ML estimates (not calculations).

According to ML-r²SCAN, Ta6Al10Fe3Co6Sn2 (R3) has a longitudinal sound velocity of 5.77 km/s.
According to ML-r²SCAN, hexagonal Al3RhCo2Zr3 (P-62m) has a longitudinal sound velocity of 5.86 km/s.
According to ML-r2SCAN+rVV10, cubic Bi3Sc4 (I-43d) has a longitudinal sound velocity of 3.95 km/s.
According to ML-r²SCAN, tetragonal Al4RuRh5 (P4/mmm) has a longitudinal sound velocity of 6.58 km/s.
According to ML-r2SCAN+rVV10, orthorhombic Ga4Ag (Imma) has a longitudinal sound velocity of 3.48 km/s.
According to ML-r²SCAN, tetragonal AlWNbSc (P4mm) has a longitudinal sound velocity of 5.24 km/s.
According to ML-r²SCAN, orthorhombic Y3La3B2Se12 (Cmc2_1) has a longitudinal sound velocity of 4.22 km/s.
According to ML-r²SCAN, rhombohedral La2SeBr4 (R-3m) has a longitudinal sound velocity of 2.83 km/s.
At the ML-r2SCAN+rVV10 level, rhombohedral FeSiTe3 (R-3m) shows a longitudinal sound velocity of 3.08 km/s.
At the ML-r²SCAN level, cubic CoCu6GeS8 (F-43m) shows a longitudinal sound velocity of 5.24 km/s.
At the ML-r²SCAN level, Ba5Ta24 (C2/m) shows a longitudinal sound velocity of 3.03 km/s.
According to ML-r²SCAN, Y5CrCo4BRh5 (R3m) has a longitudinal sound velocity of 4.74 km/s.
According to ML-r2SCAN+rVV10, monoclinic SnCaSr2O4 (P2/m) has a longitudinal sound velocity of 5.72 km/s.
According to ML-r2SCAN+U, orthorhombic TiBaF4 (Cmcm) has a longitudinal sound velocity of 4.33 km/s.
According to ML-r²SCAN, tetragonal SnInLa14 (P4/mmm) has a longitudinal sound velocity of 2.85 km/s.
At the ML-r²SCAN level, tetragonal AlPdSc2 (P4/mmm) shows a longitudinal sound velocity of 5.60 km/s.
According to ML-r²SCAN, Hg3O2Cl2 (P21/c) has a longitudinal sound velocity of 3.01 km/s.
At the ML-r²SCAN level, hexagonal InAu2Sr (P6_3/mmc) shows a longitudinal sound velocity of 3.03 km/s.
At the ML-r²SCAN level, orthorhombic Ge3AuO6 (Cmmm) shows a longitudinal sound velocity of 5.85 km/s.
At the ML-r²SCAN level, tetragonal ZnTi5Sc2SbN7 (P4/mmm) shows a longitudinal sound velocity of 7.71 km/s.
At the ML-r²SCAN level, tetragonal SnPt2Zr2 (P4/mbm) shows a longitudinal sound velocity of 4.45 km/s.
According to ML-r²SCAN, orthorhombic Zr2LuC (Pbam) has a longitudinal sound velocity of 4.92 km/s.
At the ML-r²SCAN level, tetragonal Y5Al3As4Pd4Pt3 (P-42m) shows a longitudinal sound velocity of 4.74 km/s.
According to ML-r2SCAN+U, CaCrO(AsO4) (C2/c) has a longitudinal sound velocity of 6.61 km/s.
At the ML-r²SCAN level, triclinic Pb3NiCr2CN2O3 (P1) shows a longitudinal sound velocity of 3.57 km/s.
According to ML-r²SCAN, tetragonal Ni5Rh4Ru (P4/mmm) has a longitudinal sound velocity of 6.01 km/s.
According to ML-r²SCAN, rhombohedral Ga2CuPdTi4 (R-3m) has a longitudinal sound velocity of 5.33 km/s.
According to ML-r2SCAN+rVV10, hexagonal Ta5Sb3 (P6_3/mcm) has a longitudinal sound velocity of 4.11 km/s.
At the ML-r2SCAN+rVV10 level, tetragonal SnCuAs5P (P4/n) shows a longitudinal sound velocity of 3.37 km/s.
According to ML-r2SCAN+rVV10, monoclinic GaZr6GdS3Br7 (C2) has a longitudinal sound velocity of 3.54 km/s.
At the ML-r²SCAN level, tetragonal Ni6HfTa (I4/mmm) shows a longitudinal sound velocity of 5.32 km/s.
At the ML-r²SCAN level, orthorhombic Pt3NiSc2 (Cmmm) shows a longitudinal sound velocity of 4.64 km/s.